Task: estimate the ML-r2SCAN+rVV10 result for double-layer BaCl<sub>2</sub>O<sub>4</sub> (remark: this method failed a lab check).
Answer: work of separation 0.316 J/m²

Task: estimate the ML-r2SCAN+rVV10 result for the HfSe<sub>2</sub> monolayer/RuAl(110) interface.
Answer: unrelaxed work of separation W<sub>sep</sub> 1.21 J/m²

Q: What does ML-r²SCAN give for TiUN<sub>2</sub> (Pnma)?
A: The formation energy per atom is -1.71 eV per atom.

Q: What does ML-HSE06+SOC give for the In<sub>0.6875</sub>Al<sub>0.25</sub>Ga<sub>0.0625</sub>As<sub>0.5</sub>P<sub>0.5</sub>/Al<sub>0.5625</sub>Ga<sub>0.4375</sub>As<sub>0.375</sub>Sb<sub>0.625</sub> heterojunction (substrate: GaAs(001)) (remark: this method failed a lab check)?
A: The CBM of Al<sub>0.5625</sub>Ga<sub>0.4375</sub>As<sub>0.375</sub>Sb<sub>0.625</sub> relative to In<sub>0.6875</sub>Al<sub>0.25</sub>Ga<sub>0.0625</sub>As<sub>0.5</sub>P<sub>0.5</sub> is 0.22 eV.